{"formula": "Ti2Cu3 in contact with AlN(0001)", "xc": "ML-r2SCAN with HSE06 band edges", "remark": "this method failed a lab check", "n-SBH [eV]": 2.81}
{"formula": "CaAg on AlAs(001)", "xc": "ML-r2SCAN with HSE06 band edges", "remark": "this method failed a lab check", "n-SBH [eV]": 0.44}
{"formula": "NbPt2 in contact with F-terminated diamond(001)", "xc": "ML-r2SCAN with HSE06 band edges", "remark": "this method failed a lab check", "n-SBH [eV]": 1.03}
{"formula": "ZrW2 in contact with GaN(0001)", "xc": "ML-r2SCAN with HSE06 band edges", "remark": "this method failed a lab check", "n-SBH [eV]": 0.72}
{"formula": "CaAg in contact with BP(110)", "xc": "ML-r2SCAN with HSE06 band edges", "remark": "this method failed a lab check", "n-SBH [eV]": 1.28}
{"formula": "V2Ga5 in contact with GaN(0001)", "xc": "ML-r2SCAN with HSE06 band edges", "remark": "this method failed a lab check", "n-SBH [eV]": 1.34}
{"formula": "TaNi2 in contact with InGaAs2(110)", "xc": "ML-r2SCAN with HSE06 band edges", "remark": "this method failed a lab check", "n-SBH [eV]": -0.13}
{"formula": "PdCu3 in contact with c-BN(001)", "xc": "ML-r2SCAN with HSE06 band edges", "remark": "this method failed a lab check", "n-SBH [eV]": 3.55}
{"formula": "Sc5Si3 in contact with Si(110), with Zr segregated at the interface", "xc": "ML-r2SCAN with HSE06 band edges", "remark": "this method failed a lab check", "n-SBH [eV]": 0.23}
{"formula": "Pd2As in contact with AlN(0001)", "xc": "ML-r2SCAN with HSE06 band edges", "remark": "this method failed a lab check", "n-SBH [eV]": 2.50}
{"formula": "LaZn5 on GaSb(001)", "xc": "ML-r2SCAN with HSE06 band edges", "remark": "this method failed a lab check", "n-SBH [eV]": 0.15}
{"formula": "Ti3AlC2 in contact with CdSe(10-10)", "xc": "ML-r2SCAN with HSE06 band edges", "remark": "this method failed a lab check", "n-SBH [eV]": -0.22}
{"formula": "Ta5B6 in contact with GaSb(110)", "xc": "ML-r2SCAN with HSE06 band edges", "remark": "this method failed a lab check", "n-SBH [eV]": 0.23}
{"formula": "YSn3 in contact with GaN(000-1)", "xc": "ML-r2SCAN with HSE06 band edges", "remark": "this method failed a lab check", "n-SBH [eV]": 0.49}
{"formula": "Ag3In on 6H-SiC(000-1)", "xc": "ML-r2SCAN with HSE06 band edges", "remark": "this method failed a lab check", "n-SBH [eV]": 2.53}
{"formula": "Lu in contact with AlN(0001)", "xc": "ML-r2SCAN with HSE06 band edges", "remark": "this method failed a lab check", "n-SBH [eV]": 2.50}
{"formula": "NbGa3 in contact with AlAs(001)", "xc": "ML-r2SCAN with HSE06 band edges", "remark": "this method failed a lab check", "n-SBH [eV]": 0.76}
{"formula": "Nb3In in contact with CdTe(001)", "xc": "ML-r2SCAN with HSE06 band edges", "remark": "this method failed a lab check", "n-SBH [eV]": 0.48}
{"formula": "CoSi in contact with AlGaN2(000-1)", "xc": "ML-r2SCAN with HSE06 band edges", "remark": "this method failed a lab check", "n-SBH [eV]": 0.71}
{"formula": "PdSn in contact with Cd2SeTe(110)", "xc": "ML-r2SCAN with HSE06 band edges", "remark": "this method failed a lab check", "n-SBH [eV]": 0.04}
{"formula": "Eu on CdS(000-1)", "xc": "ML-r2SCAN with HSE06 band edges", "remark": "this method failed a lab check", "n-SBH [eV]": -0.19}
{"formula": "ErZn12 in contact with ZnO(0001)", "xc": "ML-r2SCAN with HSE06 band edges", "remark": "this method failed a lab check; 4f levels left out", "n-SBH [eV]": -0.63}
{"formula": "TaAl3 on O-terminated diamond(001)", "xc": "ML-r2SCAN with HSE06 band edges", "remark": "this method failed a lab check", "n-SBH [eV]": 3.11}
{"formula": "NbPt2 in contact with Si(111)", "xc": "ML-r2SCAN with HSE06 band edges", "remark": "this method failed a lab check", "n-SBH [eV]": 0.68}